ML-r²SCAN gives Ba8ZnGe2 in C2/m an imaginary part of the interband dielectric function at 3 eV of 8.6.

ML-r²SCAN predicts that RhBa2 in Fm-3m has an imaginary part of the interband dielectric function at 3 eV of 10.6.

ML-r²SCAN gives Ca2Mg5Au3 in Cmc21 an imaginary part of the interband dielectric function at 3 eV of 4.88.

ML-r²SCAN+rVV10 predicts that BaZnGeBi2Sb in P3m1 has an imaginary part of the interband dielectric function at 3 eV of 15.3.

ML-r²SCAN gives Pd2Ni10Zn18Mg15Th3 in F-43m an imaginary part of the interband dielectric function at 3 eV of 12.2.

ML-r²SCAN predicts that Sn4ZrBa in F-43m has an imaginary part of the interband dielectric function at 3 eV of 15.9.

ML-r²SCAN predicts that Rh3Sc2Si in P6_3/mmc has an imaginary part of the interband dielectric function at 3 eV of 15.3.

ML-r²SCAN predicts that CuMnSnS4 in Imma has an imaginary part of the interband dielectric function at 3 eV of 6.66.

ML-r²SCAN predicts that Nb3FeMo in C2/m has an imaginary part of the interband dielectric function at 3 eV of 21.6.

ML-r²SCAN gives TiTc2Si6 in P1 an imaginary part of the interband dielectric function at 3 eV of 19.7.

ML-r²SCAN gives ZnAu2CuBa4 in R-3m an imaginary part of the interband dielectric function at 3 eV of 5.38.

ML-r²SCAN gives NbPd5Zn4 in P4/mmm an imaginary part of the interband dielectric function at 3 eV of 10.6.